| Crystal | Theory | Remark | Result |
|---|---|---|---|
| glassy silicon scandium oxide (Sc/(Si+Sc) = 0.38) | ML-r2SCAN meta-GGA | a learned potential made the glass | estimated E$_{g}$ (with band tails) 4.30 eV |
| glassy Si–As–Sb–Se (9 at.% Si, 63 at.% As, 7 at.% Sb and 21 at.% Se) | ML-HSE06 hybrid DFT | a learned potential made the glass | estimated bandgap energy with band tails omitted 1.75 eV |
| amorphous Sb74Ta19Y7 oxynitride with 25% N | ML-HSE06 hybrid DFT | a learned potential made the glass | estimated E$_{g}$ (with band tails) 2.90 eV |
| glassy Sn–Sb–Se (10 at.% Sn, 15 at.% Sb and 75 at.% Se) | ML-HSE06 hybrid DFT | a learned potential made the glass | estimated bandgap energy with band tails omitted 1.58 eV |